formula  method  valence offset (film less substrate) [eV]
α-CaF2 (111)/orthorhombic Sr2Nb2O7 (010) heterointerface, coincidence cell 2  ML-r2SCAN+rVV10 with HSE06 band edges  -2.04